Machine-learning estimates, not calculations

compound  functional  remark  work of interfacial separation [J m-2]
Fm-3m Pt(100) on F-43m GaAs(110)  estimated r²SCAN+rVV10  this method failed a lab check: work of separation  3.14
Nb(100) [Im-3m] with a LaPd3(110) [Pm-3m] overlayer  estimated r²SCAN+rVV10  -  4.13